Calculated results with some random noise added

| crystal | space group | system | functional | remark | result |
|---|---|---|---|---|---|
| monoclinic hafnium oxide | - | Y–vacancy complex (YHf–VO) | approximate DFT-HSE06 | - | binding energy (positive if they attract) (Fermi level at the conduction band's bottom) -0.5 eV |
| α-gallium nitride | - | Be–S complex (BeGa–SN) | approximate DFT-HSE06 | - | binding energy (positive if they attract) (between neutral defects) 3.89 eV |
| ordered Hf0.5Zr0.5O2 | Pc | N–vacancy complex (NO–VO), modeled as an ordered alloy | approximate DFT-HSE06 | a level of N_O–v_O may be missing | binding energy (positive if they attract) (N_O(-1) + v_O(+2) → N_O–v_O(+1)) 0.72 eV |
| 4H-silicon carbide | - | As–Sc complex (AsSi–ScSi) | approximate DFT-HSE06 | - | binding energy (positive if they attract) (Fermi level at mid-gap) 0.5 eV |
| low quartz (silica) | - | Ga–S complex (GaSi–SO) | approximate DFT-HSE06 | - | binding energy (positive if they attract) (Ga_Si(0) + S_O(+1) → Ga_Si–S_O(+1)) 2.34 eV |
| w-aluminum nitride | - | N–N complex (N_i–N_i) | approximate DFT-HSE06 | - | binding energy (positive if they attract) (N_i(+1) + N_i(+1) → N_i–N_i(+2)) 1.92 eV |